Within ML-r2SCAN+rVV10, C14H8MnN8 [Cc] is found to have a ΔE_f of 0.10 eV per atom.

Sn₂FeKF₈ [Cc, monoclinic] was studied in ML-HSE06, where its high-frequency dielectric constant equals 2.77.